Crystal	Symmetry	System	Theory	E_f [eV]
NbHf5C6	No. 12	neutral Va_Hf defect, under hafnium-rich conditions	ML-r²SCAN	8.01
Pb5Ni6Sc3	No. 71	neutral Va_Ni defect, under nickel-rich conditions	ML-r²SCAN	0.07
Ru6Nd3La6Ba9S27O8	No. 2	neutral Va_S defect, under sulfur-rich conditions	ML-r²SCAN	1.60
GaSi5	No. 129	neutral Va_Si defect, under silicon-rich conditions	ML-r²SCAN	2.01
CoBa4O4S	No. 156	neutral Va_Co defect, under cobalt-rich conditions	ML-r²SCAN	1.92
AgRhS	No. 198	neutral Va_S defect, under sulfur-rich conditions	ML-r²SCAN+rVV10	2.77
Ga3PdLa	No. 63	neutral Va_Ga defect, under gallium-rich conditions	ML-r²SCAN	1.64
HfMo2Al2	P4/mbm	neutral Al vacancy, Al-rich	ML-r²SCAN	3.13
W2Sc2C3N	No. 166	neutral Va_N defect, under nitrogen-rich conditions	ML-r²SCAN	2.23
TiScSr3O6	No. 167	neutral Va_O defect, under oxygen-rich conditions	ML-r²SCAN	6.66
Cs2ZrSnTe4	P2/c	neutral Cs vacancy, Cs-rich	ML-r²SCAN	2.40
In2Ra3O5F2	No. 139	neutral Va_F defect, under fluorine-rich conditions	ML-r²SCAN	5.74